Cu2TaGe in P4/mmm was studied in ML-r2SCAN, where its rigidity modulus equals 80 GPa.
Within ML-r2SCAN, Mg<sub>7</sub>In<sub>5</sub> in P4/mmm is found to have a rigidity modulus of 16.3 GPa.